Estimates, from a fitted model

# ML-estimated melting temperature T_m [K]; ML-estimated volume per atom [Å³]; ML-estimated energy of formation [eV/atom]
Sr9Si4Bi6Se26 1226, 27.7, -1.15
holmium indium oxide HoInO3 2361, 13.90, -2.93
orthorhombic rubidium yttrium fluoride RbYF4 (Pnma, orthorhombic) 1148, 16.31, -3.99
CoTl 1104, 17.61, 0.23
P5Pt12 1366, 14.98, -0.42
intermetallic HfPt2 2415, 16.83, -1.07
Tl3PS3 641, 26.1, -0.39
palladium lead chloride PdPbCl4 688, 25.9, -0.95